Estimates, from a fitted model

ML-estimated static dielectric constant
Ce2Au5F21 = 5.1
CsScF4 = 8.3
Na2NdScP2O9 = 10.8
EuSiH3SO7 = 7.7
BaTi2PbO6 = 327
O2Ti0.88V0.12 = 66
Cs3ZrF7 = 7.5
CaCdGeO4 = 9.5
Sc0.45Al0.55N = 21.4
Ba2SmPO6 [C2/m] = 19.3
NiSb1.25As0.75S6 = 21.1
FeSeO4 = 10.8
Li14Mn2S9 = 8.7
Zr3SnO8 = 22.2
Li0.96Ag0.04PO3 = 6.0
Al0.9In0.1As = 10.6